Machine-learning estimates, not calculations

ML-estimated HSE06 predicts that Ti substituting for Zr immediately neighbouring a single K interstitial in monoclinic ZrO2 has a complex binding energy, Ti_Zr(0) + K_i(+1) → Ti_Zr–K_i(+1) of 0.4 eV.
ML-predicted HSE06 gives In on B's site next to interstitial N in h-BN a binding energy (positive if they attract) (In_B(0) + N_i(-3) → In_B–N_i(-3)) of 1.55 eV.